Output of a DFT surrogate for real and hypothetical materials (not calculations).

Ca2YMg2 [No. 65] by ML-LDA → incompressibility 30.1 GPa
Ag8CuIn7Te16 [No. 82] by ML-HSEsol → estimated bandgap energy 0.00 eV
ScGeSi [No. 119] by ML-r2SCAN → estimated bandgap energy 0.00 eV
Hf(0001)/LaB6(111) (calcium hexaboride type) interface by ML-r²SCAN+rVV10 (remark: this method failed a lab check) → interfacial work of separation 3.23 J m-2